Machine-learning estimates, not calculations

* theta-Al2O3, Si on O's site next to interstitial Li: ML-predicted HSE06 (remark: shallow levels aren't counted) +3/+1 charge-state transition energy above the VBM 2.06 eV